Estimates from a network trained on simulations

| Compound | Method | Remark | Mass density [g/cm^3] |
|---|---|---|---|
| melt-quenched amorphous Fe₀.₇₂Cr₀.₂₂Nb₀.₀₆ | ML-DFT (r2SCAN) | a learned potential made the glass | 7.5 |
| amorphous Hf59P41 oxynitride with 47% N | ML-r2SCAN+rVV10 | a learned potential made the glass | 7.1 |
| glassy Lu₀.₆Ti₀.₄O₁.₇ | ML-r2SCAN+rVV10 | a learned potential made the glass | 7.3 |
| melt-quenched amorphous W₀.₆₁Ti₀.₃₉ | ML-DFT (r2SCAN) | a learned potential made the glass | 13.3 |
| glassy Ba₀.₄₄Al₀.₂₁Te₀.₁₃S₀.₂₂ | ML-r2SCAN+rVV10 | a learned potential made the glass | 4.5 |
| amorphous Fe51Ni33Nb7Ti9 | ML-DFT (r2SCAN) | a learned potential made the glass | 7.9 |
| glassy Ga₀.₂₁Ge₀.₂Te₀.₁₆Se₀.₄₃ | ML-r2SCAN+rVV10 | a learned potential made the glass | 4.9 |
| amorphous Ta60Y40 oxide | ML-r2SCAN+rVV10 | a learned potential made the glass | 7.1 |
| melt-quenched amorphous Ca₀.₇₈Nb₀.₁₉B₀.₀₃ | ML-DFT (r2SCAN) | a learned potential made the glass | 2.2 |
| glassy hafnium lanthanum lead oxynitride (La/(Hf+La+Pb) = 0.38, Pb/(Hf+La+Pb) = 0.18, N/(N+O) = 0.43) | ML-r2SCAN+rVV10 | a learned potential made the glass | 8.0 |
| amorphous Hf81Nb14W5 oxide | ML-r2SCAN+rVV10 | a learned potential made the glass | 8.5 |
| amorphous In55As23Si22 oxide | ML-r2SCAN+rVV10 | a learned potential made the glass | 5.3 |
| 56.4ZrO<sub>2</sub>·37.2HfO<sub>2</sub>·6.4Al<sub>2</sub>O<sub>3</sub> glass | ML-r2SCAN+rVV10 | a learned potential made the glass | 6.7 |
| glassy Ge₀.₈₄Ga₀.₀₉Si₀.₀₇O₁.₉₆ | ML-r2SCAN+rVV10 | a learned potential made the glass | 3.6 |
| amorphous Si75Ge19Mo6 oxide | ML-r2SCAN+rVV10 | a learned potential made the glass | 2.6 |
| melt-quenched amorphous Cu₀.₆₃Co₀.₃₇ | ML-DFT (r2SCAN) | a learned potential made the glass | 8.9 |